Surrogate-model predictions

| Formula | Functional | Ideal work of separation [J/m2] |
|---|---|---|
| Pnma MgB4(001) on I4/mmm Bi2O2Se(112) | ML-estimated r²SCAN+rVV10 | 1.75 |
| Immm Ti3B4(001) on Fm-3m Al(110) | ML-estimated r²SCAN+rVV10 | 3.02 |